crystal, space group, theory, daylight through a 10 nm film [%]
Pt₃Cu₄Au intermetallic, "P4/mmm, #123", ML-r2SCAN, 25.3
V₄Zn₃Pd₂Pt₁₀ intermetallic, "C2/m, #12", ML-r2SCAN, 13.5